Rough figures, taken from calculations and perturbed at random

We ran approximate DFT-HSE06 on interstitial As (As<sub>i</sub>) diffusion in 4H-silicon carbide (q = +3) and found that its migration barrier in the (0 0 1) plane is 2.08 eV.
We ran approximate DFT-r2SCAN on diffusion of the O<sub>F</sub>-V<sub>F</sub> complex in fluorite-type calcium fluoride (q = 0) and found that its migration barrier for 3D diffusion is 0.71 eV.
We ran approximate DFT-r2SCAN on Ge migration by the interstitial mechanism in WS2 (P63/mmc) (bulk 2H, charge 0) (remark: r2SCAN's barrier changed by -0.12 eV from the smaller supercell to the larger, so it may not be converged in the cell's size) and found that its migration barrier in the (0 0 1) plane is 0.69 eV.
When interstitial Be (Be<sub>i</sub>) diffusion in rhombohedral lithium tantalate (q = +2) is calculated with approximate DFT-r2SCAN, the migration barrier in the (0 0 1) plane is 0.42 eV.
We ran approximate DFT-HSE06 on interstitial O (O<sub>i</sub>) diffusion in zinc-blende cadmium telluride (q = 0) and found that its migration barrier for 3D diffusion is 1.66 eV.
We ran approximate DFT-r2SCAN on interstitial As (As<sub>i</sub>) diffusion in zinc-blende ZnTe (q = +1) and found that its migration barrier for 3D diffusion is 0.55 eV.
We ran approximate DFT-r2SCAN on interstitial F (F<sub>i</sub>) diffusion in zinc-blende ZnS (q = -1) and found that its migration barrier for 3D diffusion is 1.02 eV.
We ran approximate DFT-r2SCAN on Br migration by the interstitial mechanism in La2O3 (P-3m1) (hexagonal, charge -1) and found that its migration barrier in the (0 0 1) plane is 0.91 eV.
We ran approximate DFT-HSE06 on As migration by the interstitial mechanism in ZnSe (F-43m) (zinc-blende, charge -1) (remark: In r2SCAN, at the highest saddle, a mostly filled level lies 0.18 eV above the host's conduction edge, so with that method's gap the defect may not hold this charge there) and found that its migration barrier for 3D diffusion is 0.7 eV.
When interstitial N (N<sub>i</sub>) diffusion in wurtzite beryllia (q = -1) is calculated with approximate DFT-r2SCAN, the migration barrier for 3D diffusion is 0.91 eV.
When Au migration by the interstitial mechanism in GaP (F-43m) (zinc-blende, charge -1) is calculated with approximate DFT-r2SCAN, the migration barrier for 3D diffusion is 0.56 eV.
We ran approximate DFT-HSE06 on Sn migration by the interstitial mechanism in ZrSiO4 (I41/amd) (zircon-type, charge +4) (remark: In r2SCAN a form with the displaced host atom further from the guest, or the host further rearranged, lies up to 0.6 eV below the lowest compact form) and found that its energy barrier for migration along [0 0 1] is 0.74 eV.
We ran approximate DFT-r2SCAN on interstitial Cr (Cr<sub>i</sub>) diffusion in zinc-blende gallium antimonide (q = +1, unpaired electrons: 5) and found that its migration barrier for 3D diffusion is 0.14 eV.
When interstitial Br (Br<sub>i</sub>) diffusion in α-quartz silicon dioxide (q = -1) is calculated with approximate DFT-r2SCAN (remark: The lowest form's or the saddle's largest moves, in the smaller cell and then in HSE06, add up to over 0.8 Å, so HSE06's value is less sure), the energy barrier for migration along [0 0 1] is 0.01 eV.
When interstitial Hf (Hf<sub>i</sub>) diffusion in diamond-cubic germanium (q = +2, unpaired electrons: 2) is calculated with approximate DFT-r2SCAN, the migration barrier for 3D diffusion is 1.46 eV.